non-crystalline Si17.4Ba11.1Zr8.5O63 by ML-r²SCAN+rVV10 (remark: a learned potential made the glass) -> formation energy -3.28 eV/atom